# Surrogate-model predictions for possibly hypothetical materials

TiWAs₄ in Cmmm
functional: ML-r²SCAN
reflectance at 450 nm: 49.7 %

LaAgOsGa2 in I-4m2
functional: ML-r²SCAN
reflectance at 450 nm: 45.9 %

Mn₁₁Pb₈ in Pnma
functional: ML-r²SCAN
reflectance at 450 nm: 52.1 %

Ti₃SiN in C2/m
functional: ML-r²SCAN
reflectance at 450 nm: 47.7 %